Estimated by a model fitted to DFT

Q: What does surrogate HSE06 give for Mn atom at an interstitial site in the +2 charge state in TiO2 (I41/amd) (anatase)?
A: The migration barrier is 0.86 eV.

Q: What does surrogate r2SCAN give for F_i in charge state +1 in GaN (wurtzite)?
A: The migration barrier is 1.84 eV.